# Output of a DFT surrogate for real and hypothetical materials (not first-principles results)

At the ML-DFT (r2SCAN) level, Ti₂Mo₂MnAlGe₂ (space group I4/m) shows a highest magnetic moment on any atom of 3.17 μ_B. At the ML-r²SCAN+rVV10 level, TiIrNi2Sb4 (space group P3m1) shows a highest magnetic moment on any atom of 0.45 μ_B.